Neural-network predictions for real and hypothetical materials (not simulated directly).

ML-r2SCAN gives Rb3Ag2YF9 in I4mm a formation energy of -2.81 eV per atom.

ML-r2SCAN+D4 gives FeSe$_3$ in P2$_1$/m, No. 11 an estimated band gap of 0.00 eV.

ML-r2SCAN predicts that Sm$_{15}$Co$_4$Si$_2$Sb$_3$ in P6/mmm, No. 191 has a shear modulus of 33.2 GPa.

ML-r2SCAN+rVV10 predicts that Na$_2$Ce$_2$NpS$_6$ in Pmc2$_1$, No. 26 (remark: without LO-TO splitting) has a highest zone-center phonon of 310 cm⁻¹.

ML-r2SCAN+rVV10 predicts that K$_2$GaSb$_4$ in Pbam, No. 55 has a bulk modulus of 22.0 GPa.

ML-r2SCAN with HSE06's shift gives Hf-Sc-O-N glass (cation ratio Hf:Sc = 65:35, N/(N+O) = 0.28) (remark: a learned potential made the glass; this method failed a lab check) an estimated Tauc gap of 3.68 eV.

ML-r2SCAN+rVV10 gives a stack of two NiGeSe monolayers (remark: this method failed a lab check) a work of separation of 0.459 J/m².

ML-r2SCAN with HSE06's shift gives NbGeWO$_x$ glass (Nb:Ge:W = 60:30:10) (remark: a learned potential made the glass; this method failed a lab check) an estimated Tauc gap of 4.27 eV.

ML-r2SCAN predicts that crystalline TiCoN2 on amorphous Al2O3 (remark: a learned potential made the glass) has a unrelaxed work of separation of 1.26 J/m².

ML-r2SCAN+rVV10 with HSE06 band edges predicts that Sn(100)/SrHfO$_3$(001) has an electron barrier of 1.86 eV.

ML-r2SCAN predicts that a (32-51) slab of MgMoO$_4$ (magnesium molybdate) in R-3, No. 148 has an ionization energy of 7.81 eV.

ML-r2SCAN with HSE06 band edges gives N replacing O (NO) in La$_2$SiO$_5$ (lanthanum monosilicate) in C2/c, No. 15 (remark: further charges may be stable) a transition level above valence band (+1/0) of 1.29 eV.

ML-r2SCAN with HSE06 band edges gives a vacant Si site (VSi) in stillwellite-type LaSiBO$_5$ in P3$_1$, No. 144 (remark: further charges may be stable) a transition level above valence band (0/-1) of 2.20 eV.

ML-r2SCAN with HSE06 band edges gives the interface between Mg$_2$Au and O-terminated diamond(111) (remark: this method failed a lab check) an electron barrier of 4.15 eV.

ML-r2SCAN+rVV10 gives the NbIr(100)/YF$_3$(101) interface (remark: this method failed a lab check) a work of separation of 1.10 J/m².

ML-r2SCAN+rVV10 predicts that SiLaO$_x$ glass (Si:La = 56:44) (remark: a learned potential made the glass) has a Young's modulus of 75 GPa.